| Formula | Symmetry | Case | Functional | Result |
|---|---|---|---|---|
| Sm4Rh5P7 | I-42m | (001) surface | ML-r2SCAN+rVV10 | work function Φ 4.26 eV |
| C7H4BClF3KO | #14 | (1 0 -1)-oriented surface | ML-r2SCAN+rVV10 | surface formation energy 0.15 J/m2 |